Learned estimates of DFT results for known or invented materials (not first-principles results)

With ML-r2SCAN, we obtain for the (0001) surface of Bi2SiSe4 (R-3m) (from the bulk band edges) an E_vac − E_VBM of 5.4 eV.

With ML-HSE06, we obtain for the (10-10) facet of RbNaSO₄ (No. 159) (from the bulk band edges) an E_vac − E_VBM of 6.6 eV.